Estimates for ideal, clean interfaces

Calculations on PrCd (100) with a HfSiS (001) overlayer with ML-r²SCAN+rVV10 yield a work of separation per unit area of 1.54 J/m^2.
Calculations on PdSb₂ (111) with a MgAg (111) overlayer with ML-r²SCAN+rVV10 yield a work of separation per unit area of 2.73 J/m^2.
Calculations on AlB2-type YSi₂ (112̄0) with a Zr₅Te₆ (101̄0) overlayer with ML-r²SCAN+rVV10 yield a work of separation per unit area of 1.09 J/m^2.
With ML-r²SCAN+rVV10, we obtain for NbTe₄ (111) with a NbSe₂ (0001) overlayer a work of separation per unit area of 0.32 J/m^2.